Surrogate-model predictions

[estimated HSE06] 3C-GaP, Ge-N pair (Ge_Ga–N_P): complex binding energy (positive = bound) for neutral defects = 0.12 eV
[ML-HSE06] monoclinic ordered Hf0.5Zr0.5O2 (Pc), Ca-W pair (Ca_Zr–W_Hf), ordered alloy phase: complex binding energy (positive = bound) for Ca_Zr^{2-} + W_Hf^{1-} → (Ca_Zr-W_Hf)^{3-} = -0.16 eV
[estimated HSE06] diamond cubic Si, C-Si pair (C_Si–Si_i): complex binding energy (positive = bound) for C_Si^{0} + Si_i^{0} → (C_Si-Si_i)^{0} = 1.39 eV
[ML-estimated HSE06] baddeleyite (ZrO2), Be-P pair (Be_Zr–P_Zr): complex binding energy (positive = bound) for Be_Zr^{2-} + P_Zr^{1+} → (Be_Zr-P_Zr)^{1-} = 1.08 eV
[surrogate HSE06] wurtzite GaN (P6_3mc), Hf-Zr pair (Hf_Ga–Zr_Ga): complex binding energy (positive = bound) for Hf_Ga^{1+} + Zr_Ga^{1+} + e⁻ → (Hf_Ga-Zr_Ga)^{1+} = -0.19 eV
[ML-HSE06] C (Fd-3m), Ag on C's site next to P on C's site: complex binding energy (positive = bound) for n-type limit, EF = Ec = 2.51 eV
[ML-predicted HSE06] β-Ga2O3, Ca-Sc pair (Ca_Ga–Sc_Ga): complex binding energy (positive = bound) for Ca_Ga^{1+} + Sc_Ga^{0} → (Ca_Ga-Sc_Ga)^{1+} = 0.15 eV
[ML-predicted HSE06] HfO2 (Pca21), In on Hf's site next to Lu on Hf's site: complex binding energy (positive = bound) for neutral defects = 0.79 eV
[estimated HSE06] 2H-WSe2, Si-Na pair (Si_W–Na_i): complex binding energy (positive = bound) for EF = Ev + Eg/2 = 0.95 eV
[ML-HSE06] 4H-SiC (P6_3mc), Cr-Mg pair (Cr_C–Mg_C): complex binding energy (positive = bound) for Cr_C^{0} + Mg_C^{1-} → (Cr_C-Mg_C)^{1-} = 1.34 eV
[ML-HSE06] h-BN (P63/mmc), C on N's site next to Lu on B's site: complex binding energy (positive = bound) for C_N^{1-} + Lu_B^{0} → (C_N-Lu_B)^{1-} = 0.16 eV
[ML-predicted HSE06] quartz (SiO2) (P3_221), Ga-Y pair (Ga_Si–Y_Si): complex binding energy (positive = bound) for Ga_Si^{1-} + Y_Si^{1-} → (Ga_Si-Y_Si)^{2-} = -1.15 eV
[estimated HSE06] theta-Al2O3, interstitial Li adjacent to interstitial vanadium: complex binding energy (positive = bound) for Li_i^{1+} + vanadium_i^{0} → (Li_i-vanadium_i)^{1+} = 0.39 eV
[ML-HSE06] cubic Y2O3 (Ia-3), Ga-P pair (Ga_Y–P_Y): complex binding energy (positive = bound) for Ga_Y^{0} + P_Y^{2+} → (Ga_Y-P_Y)^{2+} = 0.76 eV
[ML-predicted HSE06] diamond-cubic Ge (Fd-3m), B on Ge's site next to F on Ge's site: complex binding energy (positive = bound) for B_Ge^{1-} + F_Ge^{2+} → (B_Ge-F_Ge)^{1+} = 0.69 eV
[estimated HSE06] rutile TiO2 (P42/mnm), Li on Ti's site next to a vacancy of Ti: complex binding energy (positive = bound) for Li_Ti^{1-} + V_Ti^{0} → (Li_Ti-V_Ti)^{1-} = 0.7 eV
[ML-HSE06] α-quartz GeO2, P-S pair (P_Ge–S_O): complex binding energy (positive = bound) for EF = Ev + Eg/2 = -0.08 eV
[ML-HSE06] wurtzite AlN (P6_3mc), C-Cl pair (C_N–Cl_N): complex binding energy (positive = bound) for C_N^{0} + Cl_N^{2+} → (C_N-Cl_N)^{2+} = 0.23 eV
[ML-estimated HSE06] rutile SnO2 (P42/mnm), S on O's site next to interstitial C: complex binding energy (positive = bound) for S_O^{0} + C_i^{4+} → (S_O-C_i)^{4+} = 0.49 eV
[ML-predicted HSE06] bixbyite In2O3, Hf-Li pair (Hf_In–Li_In): complex binding energy (positive = bound) for Hf_In^{1+} + Li_In^{2-} → (Hf_In-Li_In)^{1-} = 1.02 eV
[ML-predicted HSE06] zircon-type ZrSiO4, Be-Zn pair (Be_Zr–Zn_Zr): complex binding energy (positive = bound) for Be_Zr^{1+} + Zn_Zr^{0} → (Be_Zr-Zn_Zr)^{1+} = 1.02 eV
[ML-predicted HSE06] cubic CaF2 (Fm-3m), N-K pair (N_F–K_i): complex binding energy (positive = bound) for N_F^{0} + K_i^{1+} → (N_F-K_i)^{1+} = 0.4 eV
[ML-estimated HSE06] monoclinic InGaZnO4 (P2/m), Hf-Mg pair (Hf_In–Mg_Ga), ordered alloy phase: complex binding energy (positive = bound) for Hf_In^{1+} + Mg_Ga^{1-} → (Hf_In-Mg_Ga)^{0} = 0.41 eV
[surrogate HSE06] zincite (ZnO), H-Li pair (H_i–Li_i): complex binding energy (positive = bound) for H_i^{1+} + Li_i^{1+} → (H_i-Li_i)^{2+} = -0.34 eV